Estimated by a model fitted to DFT

crystal  method  remark  work of separation (WoS) [J/m²]
P4/nmm LaOCl(001) with a C2/m TiO(20-1) overlayer  ML-estimated r²SCAN+rVV10  this method failed a lab check: work of separation  0.61